Values estimated by a neural network for possibly hypothetical materials.

orthorhombic KAl2SbO6 (No. 33) by ML-DFT-r2SCAN => hole mass 9.0 m0
triclinic Rb2USi4O12 (No. 2) by ML-DFT-r2SCAN => hole mass 8.5 m0
BaAcCrO4 (I4mm) by ML-r²SCAN+U => hole mass 5.2 m0
triclinic ordered Ga0.75Al0.25Te0.25Se0.75 (No. 1) by ML-DFT-r2SCAN => hole mass 0.69 m0
orthorhombic AuGaO3 (No. 65) by ML-DFT-r2SCAN => hole mass 1.53 m0
orthorhombic Sc4Ga2Po15 (No. 22) by ML-DFT-r2SCAN => hole mass 0.36 m0
monoclinic Na3Ca2NpSe6 (No. 12) by ML-r²SCAN+rVV10 => hole mass 4.9 m0
RbBaHgBi (F-43m) by ML-r²SCAN+rVV10 => hole mass 0.41 m0
monoclinic IrSbSi (No. 14) by ML-DFT-r2SCAN => hole mass 0.36 m0
monoclinic La2PdS3 (No. 15) by ML-r²SCAN+rVV10 => hole mass 1.19 m0
triclinic Li2InCrF6 (No. 1) by ML-r²SCAN+U => hole mass 5.4 m0
K3Na2LiPu3O9 (Pmc21) by ML-DFT-r2SCAN => hole mass 9.7 m0